Estimated by a model fitted to DFT

Crystal	Symmetry	System	Functional	Binding energy (> 0 is attractive) for (Liᵢ-Mnᵢ) (q = -2) formed from Liᵢ (q = -1) + Mnᵢ (q = -1) [eV]
HZO (HfZrO₄)	#7	Mnᵢ-Liᵢ associate, long-range-ordered alloy	estimated hybrid DFT (HSE06)	0.48